Output of a DFT surrogate for possibly hypothetical materials:

When Cs₄LaCe₃Se₈ [R-3m] is calculated with ML-r2SCAN+rVV10, the ΔE to next VB (same spin) is 0.000 eV.
When C₆H₆CuN₈O₄ [P2₁/c] is calculated with ML-r2SCAN+rVV10, the ΔE to next VB (same spin) is 0.001 eV.
We ran ML-r2SCAN+U on TlInUCl₆ [P-31c] and found that its ΔE to next VB (same spin) is 0.014 eV.
When MgFeMo₂N₄ [P2/c] is calculated with ML-r²SCAN, the ΔE to next VB (same spin) is 0.293 eV.
When MnAl₂PbO₆ [R3] is calculated with ML-r2SCAN+U, the ΔE to next VB (same spin) is 0.083 eV.
When Sc3FeCr2O12 [C2/c] is calculated with ML-r2SCAN+U, the ΔE to next VB (same spin) is 0.012 eV.
When Na₃LiVCdInCl₁₂ [C2] is calculated with ML-r2SCAN+U+rVV10, the ΔE to next VB (same spin) is 0.033 eV.
When Na₃UI₇ [P1] is calculated with ML-r2SCAN+U, the ΔE to next VB (same spin) is 0.022 eV.
We ran ML-r2SCAN+U on Nd₄Mn₃VCo₃O₁₈ [P-31c] and found that its ΔE to next VB (same spin) is 0.003 eV.
We ran ML-r2SCAN+U on NiSO₄ [I-4] and found that its ΔE to next VB (same spin) is 0.047 eV.
When EuAsO₂Br [Cmcm] is calculated with ML-r²SCAN, the ΔE to next VB (same spin) is 0.000 eV.
When Ba2MnBi2O8(OH) [P21/m] is calculated with ML-r2SCAN+U, the ΔE to next VB (same spin) is 0.033 eV.
When LaMoO3 [R-3] is calculated with ML-r2SCAN+U, the ΔE to next VB (same spin) is 0.029 eV.
When CaMnOS [Cmc2₁] is calculated with ML-r²SCAN, the ΔE to next VB (same spin) is 0.004 eV.
We ran ML-r2SCAN+U on Fr₃GdF₆ [Cc] and found that its ΔE to next VB (same spin) is 0.003 eV.
We ran ML-r2SCAN+U on MgVO₂ [Fd-3m] and found that its ΔE to next VB (same spin) is 0.000 eV.
We ran ML-r2SCAN+U on MgCo2F6 [P42/mnm] and found that its ΔE to next VB (same spin) is 0.000 eV.
We ran ML-r²SCAN on Rb₃EuF₇ [Cm] and found that its ΔE to next VB (same spin) is 0.010 eV.
We ran ML-r2SCAN+rVV10 on Rb₂Sc₂USe₆ [C2/m] and found that its ΔE to next VB (same spin) is 0.017 eV.
When GdMo2SbS9 [P-1] is calculated with ML-r²SCAN, the ΔE to next VB (same spin) is 0.025 eV.
When CoMnNbO₆ [P-31c] is calculated with ML-r2SCAN+U, the ΔE to next VB (same spin) is 0.004 eV.
We ran ML-r²SCAN on CuCd₃Hf₃F₂₀ [P6₃/m] and found that its ΔE to next VB (same spin) is 0.506 eV.
We ran ML-r2SCAN+U+rVV10 on Fe2RhF8 [P3112] and found that its ΔE to next VB (same spin) is 0.058 eV.
When Li₂ZnNiF₆ [P1] is calculated with ML-r²SCAN, the ΔE to next VB (same spin) is 0.038 eV.
We ran ML-r2SCAN+U on Cs4Cr2S7 [C2] and found that its ΔE to next VB (same spin) is 0.016 eV.
When SrCu₂SiS₄ [I222] is calculated with ML-r²SCAN, the ΔE to next VB (same spin) is 1.059 eV.
We ran ML-r2SCAN+U on Ca₄Mn₂O₇ [Cmce] and found that its ΔE to next VB (same spin) is 0.003 eV.
When CoTiWO₆ [P-31c] is calculated with ML-r2SCAN+U, the ΔE to next VB (same spin) is 0.005 eV.
When Cr₂BrF₃ [Pm] is calculated with ML-r2SCAN+U+rVV10, the ΔE to next VB (same spin) is 0.116 eV.
When CsRuSe₂ [C2/m] is calculated with ML-r2SCAN+rVV10, the ΔE to next VB (same spin) is 0.196 eV.
We ran ML-r2SCAN+U+rVV10 on MnSn₂(CO₃)₂ [C2/m] and found that its ΔE to next VB (same spin) is 0.248 eV.
When SrFeRuO₆ [P312] is calculated with ML-r2SCAN+U, the ΔE to next VB (same spin) is 0.183 eV.